Learned estimates of DFT results for real and hypothetical materials (not simulated directly).

When Te vacancy in NaCdAlTe3 (space group Cm) is calculated with ML-DD-RSH-CAM (remark: further charges may be stable), the (0/-1) defect level above the top of the valence band is 2.15 eV.

We ran ML-r2SCAN on Cd$_2$Sb$_5$O$_9$ (space group #123) and found that its predicted band gap is 0.00 eV.

We ran ML-r2SCAN+rVV10 with HSE06 band edges on the fcc Ni(100)/orthorhombic CaZrO$_3$(010) contact (remark: this method failed a lab check) and found that its barrier height Φ$_{Bn}$ is 2.24 eV.

We ran ML-r2SCAN+U on Ti$_3$MnBi$_5$P$_2$O$_{20}$ (space group #36) and found that its effective mass (holes) is 7.5 m₀.

When substitutional Si on the Co site (Si$_{Co}$) in C$_7$H$_{20}$Cl$_3$CoN$_4$O$_5$ (space group #7) is calculated with ML-HSE06 (remark: further charges may be stable), the (0/-1) defect level above the top of the valence band is 3.94 eV.

We ran ML-HSE06 on the (102) facet of HgBeS$_2$ (space group #122) (from the bulk band edges) and found that its ionization energy is 6.65 eV.

We ran ML-r2SCAN+rVV10 on an orthorhombic Nb$_2$B$_3$(010)/cubic LaP(100) junction (remark: this method failed a lab check) and found that its separation work is 2.38 J m-2.

When the face-centered cubic Al(111)/α-NaFeO2-type KBiS$_2$(10$\bar{1}$4) contact is calculated with ML-r2SCAN+rVV10 with HSE06 band edges (remark: this method failed a lab check), the barrier height Φ$_{Bn}$ is -0.15 eV.

We ran ML-r2SCAN on Y3RuO7 (space group Cmcm) and found that its electron effective mass m* is 1.98 m₀.

We ran ML-r2SCAN+U on LiTaSiO5 (space group C2/c) and found that its predicted band gap is 4.42 eV.

We ran an ML model of the study of a defect (r2SCAN+rVV10, against HSE06's band edges, with one trapped carrier's self-interaction removed) on substitutional Na on the Bi site (Na$_{Bi}$) in Sr$_4$Bi$_2$O (space group #107) (remark: further charges may be stable) and found that its defect formation enthalpy at mid-gap E$_F$ under the growth conditions most favourable to the defect is 1.43 eV.

When the tetragonal AlInAs$_2$(001) [zincblende (100)]/cubic GaAs(100) heterojunction is calculated with ML-r2SCAN+rVV10 with HSE06 band edges, the hole barrier from AlInAs$_2$ into GaAs is -0.41 eV.